According to ML-DFT-r2SCAN, Nb and Y on each other's sites in YNbO4 [C2/c] (charge: 0) has a site-exchange energy for two neighboring atoms of 2.67 eV.
At the ML-r2SCAN+U level, Ta and Ni on each other's sites in Sr3NiTa2O9 [P-3m1] (charge: 0) shows a site-exchange energy for two neighboring atoms of 1.37 eV.
According to ML-DFT-r2SCAN, Ga and Cu on each other's sites in CuGa2Te4 [I-4] (charge: 0) has a site-exchange energy for two neighboring atoms of 0.28 eV.
At the ML-DFT-r2SCAN level, the Mn_Ga–Ga_Mn double antisite in Mn$_{6}$Ga$_{5}$ [C2/m, No. 12] (charge: 0) shows a site-exchange energy for two neighboring atoms of 0.66 eV.
At the ML-DFT-r2SCAN level, the Pd_Ag–Ag_Pd double antisite in Pd$_{5}$AgP [P4/mmm, No. 123] (charge: 0) shows a site-exchange energy for two neighboring atoms of 0.73 eV.
At the ML-DFT-r2SCAN level, a single V ↔ Al site swap in AlGeVO$_{5}$ [Pnma, No. 62] (charge: 0) shows a site-exchange energy for two neighboring atoms of 0.80 eV.
According to ML-DFT-r2SCAN, the Ta_Nb–Nb_Ta double antisite in Sc$_{6}$Ta$_{2}$Ti$_{2}$Nb$_{7}$C$_{16}$ [R$\bar{3}$m, No. 166] (charge: 0) has a site-exchange energy for two neighboring atoms of -0.20 eV.
At the ML-r2SCAN+rVV10 level, the La_Cs–Cs_La double antisite in CsLaSiS$_{4}$ [Pnma, No. 62] (charge: 0) shows a site-exchange energy for two neighboring atoms of 2.75 eV.